Estimates, from a fitted model

# ML-estimated band gap [eV]; ML-estimated linear coefficient of thermal expansion [10⁻⁶/K]; ML-estimated bulk modulus [gigapascals]; ML-estimated thermal conductivity [W/(m K)]; ML-estimated atomic volume [Å³]
Br2.8Cl0.2OAs (space group Pna21): 2.70 30 10 0.69 28
Ce3AsCl2O5: 2.99 12 80 1.8 17.4
Mg8Ga6Fe3Te6Se14: 1.64 9 42 1.4 26
KP2H5S6: 4.20 31 11 1.5 19.0
As2Te2Se0.9O0.1: 0.84 19 37 0.8 27
Eu2CrFeO6: 1.65 9 170 4.4 11.5
rubidium manganese trichloride (RbMnCl3): 5.38 27 24 1.2 27
K2BaTa1.4As0.6Se11: 1.54 23 20 0.49 29